Values estimated by a neural network for materials that may not exist (not first-principles results)

* amorphous SiO2/HfO2 with an oxide layer of 75% Al and 25% Y: ML-DFT-r2SCAN (remark: a learned potential made the glass; this method failed a lab check; the HfO2 is largely crystalline) Vth shift -0.02 V
* Na3BeF5 in I4/mcm: ML-DFT-r2SCAN (remark: without LO-TO splitting) highest optical phonon frequency at Γ 892 1/cm
* MgSe (magnesium selenide) in R3m, #160: ML-r2SCAN+rVV10 bulk modulus B 50 GPa
* ScAl3 on Si(111), with segregated F: ML-DFT-r2SCAN interfacial energy γ -0.4 J m-2